Estimates from a network trained on simulations for possibly hypothetical materials (not calculations):

GeI2 (2L) / ML-r2SCAN+rVV10 (remark: this method failed a lab check) / interfacial work of separation: 0.202 J m⁻²